formula & space group & system & method & change of net moment [μB] \\
\hline
CoFe$_{2}$Ni & Pmmn, #59 & neutral iron vacancy (V$_{\mathrm{Fe}}$), Fe-rich & ML-r2SCAN meta-GGA & -2.70 \\
GeSi & F-43m & neutral Si vacancy, Si-rich & ML-r2SCAN meta-GGA & 0.00 \\
Al$_{5}$Rh$_{2}$ & P6$_{3}$/mmc, #194 & neutral rhodium vacancy (V$_{\mathrm{Rh}}$), Rh-rich & ML-r2SCAN meta-GGA & 0.00 \\
IrSi$_{2}$Y$_{3}$ & Pnma, #62 & neutral iridium vacancy (V$_{\mathrm{Ir}}$), Ir-rich & ML-r2SCAN meta-GGA & -0.01 \\
C$_{2}$GaIr$_{5}$Sc$_{2}$Ti & P4/mbm, #127 & neutral iridium vacancy (V$_{\mathrm{Ir}}$), Ir-rich & ML-r2SCAN meta-GGA & 0.00 \\
Cr$_{3}$O$_{8}$Ru$_{2}$ & Ima2, #46 & neutral oxygen vacancy (V$_{\mathrm{O}}$), O-rich & ML-r2SCAN+U & 0.04 \\
CuMg$_{2}$O$_{6}$Te & I4/m, #87 & neutral magnesium vacancy (V$_{\mathrm{Mg}}$), Mg-rich & ML-r2SCAN meta-GGA & 0.97 \\
BrEu$_{2}$O$_{2}$ & C2/m, #12 & neutral bromine vacancy (V$_{\mathrm{Br}}$), Br-rich & ML-r2SCAN meta-GGA & 0.43 \\
GaNb$_{2}$Y$_{5}$Zn$_{2}$ & P4/mbm, #127 & neutral niobium vacancy (V$_{\mathrm{Nb}}$), Nb-rich & ML-r2SCAN meta-GGA & 0.19 \\
Al$_{3}$PtSn$_{2}$Y$_{3}$ & P$\bar{6}$2m, #189 & neutral yttrium vacancy (V$_{\mathrm{Y}}$), Y-rich & ML-r2SCAN meta-GGA & 0.00 \\
CdCu$_{2}$Sc$_{2}$ & P4/mbm, #127 & neutral copper vacancy (V$_{\mathrm{Cu}}$), Cu-rich & ML-r2SCAN meta-GGA & 0.01 \\
HfMnO$_{8}$Sr$_{4}$ & Cmmm, #65 & neutral manganese vacancy (V$_{\mathrm{Mn}}$), Mn-rich & ML-r2SCAN+U & 3.04 \\
ZrIr3Si4 & P63/m & neutral Si vacancy, Si-rich & ML-r2SCAN meta-GGA & 0.00 \\
AsPd$_{3}$ & Pnma, #62 & neutral arsenic vacancy (V$_{\mathrm{As}}$), As-rich & ML-r2SCAN meta-GGA & 0.00 \\
LaCrO3 & Pm-3m & neutral Cr vacancy, Cr-rich & ML-r2SCAN+U & 2.05 \\
Ca4MnZrO8 & Cmmm & neutral Mn vacancy, Mn-rich & ML-r2SCAN+U & 2.75 \\